Estimated by a model fitted to DFT

A complex of iodine at an oxygen site and yttrium in place of one silicon atom in α-quartz SiO2 was studied in estimated HSE06, where its neutral binding energy equals 6.23 eV. Within ML-predicted r2SCAN, N on the O site paired with a O vacancy carrying total charge 0 in zircon, ZrSiO4 is found to have a migration energy of 3.15 eV. Interstitial Li next to one O atom in place of a host N atom in sinoite (Si2N2O) was studied in ML-estimated HSE06, where its charge-conserving binding energy for O_N(-1) + Li_i(-1) → O_N–Li_i(-2) equals 1.9 eV. Y on Ga's site next to interstitial Cu in α-GaN was studied in estimated HSE06, where its binding energy (positive if they attract) (Y_Ga(0) + Cu_i(+1) → Y_Ga–Cu_i(+1)) equals 0.28 eV. Mobile interstitial W in charge state +6 in HfO2 (monoclinic) was studied in ML-estimated HSE06, where its energy barrier for diffusion (excluding formation) equals 2.47 eV. Within ML-estimated HSE06, substitutional Ta on the Zr site and the Ta_Zr substitutional defect side by side in monoclinic ZrO2 is found to have a binding energy with pair and constituents neutral of 0.16 eV. Within estimated HSE06, the 1NN complex of one Al atom in place of a host Hf atom with P substituting for Hf in HfSiO4 [I41/amd] (remark: shallow levels aren't counted) is found to have a ε(+1/0) above the valence band maximum of 0.62 eV. Within ML-HSE06, the +2 state of the Ge interstitial in LiTaO3 (rhombohedral) is found to have a migration barrier of 1.37 eV. Within ML-predicted HSE06, Ga on N's site next to Ta on Si's site in β-Si3N4 (remark: shallow levels aren't counted) is found to have an energy of the 0/-1 transition below the conduction band bottom of 1.98 eV. Within ML-predicted HSE06, a nearest-neighbor pair of a copper atom at an interstitial site and sulfur on the carbon site in cubic diamond (C) is found to have a binding energy (positive if they attract) (S_C(+1) + Cu_i(0) → S_C–Cu_i(+1)) of 2.28 eV. The nearest-neighbour configuration of the Lu_Cu substitutional defect and a single F atom replacing O in cuprite (Cu2O) was studied in ML-predicted HSE06 (remark: shallow levels aren't counted), where its transition level for +1/0 relative to the VBM equals 1.81 eV. Within estimated HSE06, one N atom in place of a host O atom immediately neighbouring a single Cl interstitial in α-Al2O3 [R-3c] is found to have a binding energy (positive if they attract) (N_O(0) + Cl_i(+1) → N_O–Cl_i(+1)) of 1.19 eV. Within ML-estimated HSE06, Ag on Si's site next to S on Si's site in silicon is found to have a binding energy associated with Ag_Si(-1) + S_Si(0) → Ag_Si–S_Si(-1) of 2.27 eV. Within surrogate HSE06, one Hf atom in place of a host B atom adjacent to a single N vacancy in bulk hexagonal BN (remark: shallow levels aren't counted) is found to have a ε(+2/+1) referenced to the valence band edge of 1.18 eV. Cd at an Al site beside a C atom occupying a N site in wurtzite AlN was studied in ML-HSE06, where its pair binding energy at total charge 0 equals 1.16 eV. K substituting for Sn paired with Be on the Sn sublattice at nearest-neighbour distance in α-SnO [P4/nmm] was studied in ML-predicted HSE06 (remark: shallow levels aren't counted), where its (0/-1) level measured from the valence band maximum equals 0.17 eV.